LaCu4P3 (No. 140) was studied in ML-r2SCAN, where its compressional wave velocity equals 5.2 km s⁻¹.
Within ML-r2SCAN, La2Pd3 (No. 63) is found to have a compressional wave velocity of 3.5 km s⁻¹.
Within ML-r2SCAN, BaCaCuSe3 (No. 12) is found to have a compressional wave velocity of 3.7 km s⁻¹.
Within ML-r2SCAN, Al2HfGaC (P4/mmm) is found to have a compressional wave velocity of 6.0 km s⁻¹.
Within ML-r2SCAN, Sr3GeO5 (No. 130) is found to have a compressional wave velocity of 5.1 km s⁻¹.
Within ML-r2SCAN, Sc4SnGe2 (No. 122) is found to have a compressional wave velocity of 5.4 km s⁻¹.
Within ML-r2SCAN, La4Mn4V3Zn3 (No. 2) is found to have a compressional wave velocity of 3.7 km s⁻¹.
HfZrRh2 (P-4m2) was studied in ML-r2SCAN, where its compressional wave velocity equals 4.5 km s⁻¹.